Please note that all values here are machine-learned estimates of the indicated method's results, not actual calculations or measurements. Some random noise has been added.

For Ru_In-Bᵢ in cubic In₂O₃, the estimated DFT-HSE06 binding energy (positive if they attract) (between neutral defects) is 0.4 eV.
Note on the Al–vacancy complex (AlZr–VHf) in monoclinic ordered Hf₀.₅Zr₀.₅O₂ (No. 7, ordered alloy structure): binding energy of the complex for neutral pair from neutral constituents (isolated defects minus complex) with estimated DFT-HSE06 is 0.2 eV.
Q: What is the estimated DFT-r2SCAN work of separation for Re(0001) deposited over an amount of H equivalent to 3/4 ML on NbN(001) (rock salt type) (remark: not checked against measurements)? A: about 1.0 J/m².
For the complex binding energy (neutral defects, positive = bound) for the Y_{Ge}–F_{Si} pair in zinc-blende Si₀.₅Ge₀.₅ (alloy in an ordered configuration), the estimated DFT-HSE06 value is about 3.88 eV.
The estimated DFT-r2SCAN functional places the energy of segregation (dopant at the optimal interface site minus dopant in the semiconductor) for Hf at an interstitial site where Y (hcp) meets Si(110) (remark: an idealized interface) at about -3.9 eV.
If estimated DFT-r2SCAN is used for the C-on-Si substitution at the interface of Si(111) with an overlayer of TiB2 (remark: an idealized interface), the resulting dopant segregation energy is -0.47 eV.
Checked the estimated DFT-r2SCAN interfacial dopant segregation energy for the Nb2O5/Si(100) interface with Zn at an interstitial site (remark: an idealized interface; a learned potential made the glass) and got -1.23 eV.
For the complex formed by a rhenium-on-silicon substitution and a sulfur-on-silicon substitution in zinc-blende SiGe (long-range-ordered alloy), the binding energy (positive if they attract) (between neutral defects) at the estimated DFT-HSE06 level of theory is 1.76 eV.
For a Ru substitutional on W complexed with a Mn substitutional on W (Ru_W–Mn_W) in 2H-tungsten diselenide, the binding energy of the complex for neutral pair from neutral constituents (isolated defects minus complex) at the estimated DFT-HSE06 level of theory is 0.5 eV.
Within estimated DFT-HSE06, the pairing energy (> 0 is attractive) for neutral pair from neutral constituents for the nickel–rhenium complex (Ni(Al)–Re(Al)) in zinc-blende AlAs comes to 0.7 eV.
Q: What is the estimated DFT-r2SCAN segregation energy (final minus initial energy as the dopant leaves the semiconductor interior for the best interface site) for the W_i defect at the plane of contact between Al0.7Ca0.3O1.35 and SiGe3(001) (remark: an idealized interface; a learned potential made the glass)? A: -0.9 eV.
The relaxed work of separation (impurity left on the energetically preferred surface) for C-terminated WC(0001) (tungsten carbide type) coated with Cr(110), with Ti impurities at 3.4e14 cm⁻² at the boundary (remark: not checked against measurements), according to estimated DFT-r2SCAN, is 5.0 J/m².
Method: estimated DFT-HSE06; property: binding energy (positive if they attract) (between neutral defects); structure: a Se-on-Si substitution adjacent to a P-on-Ge substitution in zinc-blende SiGe (No. 216, an ordered alloy); value: about 0.8 eV.
As for Ru on In's site next to Se on As's site in CuAu-I ordered InGaAs2 (P-4m2, an ordered alloy), the binding energy for neutral pair from neutral constituents (energy cost of separating the pair) with estimated DFT-HSE06 comes out at 0.2 eV.
Modelling a nearest-neighbor Zr_i–Ti_i pair in germanium with estimated DFT-HSE06, one finds that the E_bind for neutral pair from neutral constituents (energy cost of separating the pair) is 1.3 eV.
Within estimated DFT-HSE06, the E_bind for neutral pair from neutral constituents (energy cost of separating the pair) for the Moᵢ-Taᵢ associate in zircon-type ZrSiO₄ comes to about 1.45 eV.
Our estimated DFT-r2SCAN estimate of the segregation energy (best interface site versus semiconductor bulk, negative values favour pile-up) for interstitial Cu at the interface that Si(111) forms with TiN (rock salt) (remark: an idealized interface) is about -1.3 eV.
